Machine-learning estimates, not calculations

ML-r2SCAN+rVV10 run on I41/amd MoB(001) on Pna21 ZnCl2(010) (remark: this method failed a lab check: work of separation) finished: ideal work of separation = 0.88 J/m2
ML-r2SCAN+rVV10 run on Al(111)/Si2N2O(010) interface (remark: this method failed its lab check) finished: ideal work of separation = 1.91 J/m2
ML-r2SCAN+rVV10 run on Im-3m W(111) on Fm-3m Al(111) finished: ideal work of separation = 4.28 J/m2
ML-r2SCAN+rVV10 run on tetragonal Sn(101)/orthorhombic Pd2B(101) finished: ideal work of separation = 2.17 J/m2